formula  space group  system  theory  E<sub>f</sub> [eV]
HBrO3  P212121  neutral O vacancy, O-rich  ML-r2SCAN+rVV10  0.74